Rough figures, taken from calculations and perturbed at random

silicon, zinc–sodium complex (Zn$_{\mathrm{Si}}$–Na$_{\mathrm{i}}$) / approximate HSE06 / E$_b$ (positive = bound) for (Zn$_{\mathrm{Si}}$–Na$_{\mathrm{i}}$)$^{1-}$ formed from Zn$_{\mathrm{Si}}^{2-}$ + Na$_{\mathrm{i}}^{1+}$: 1.39 eV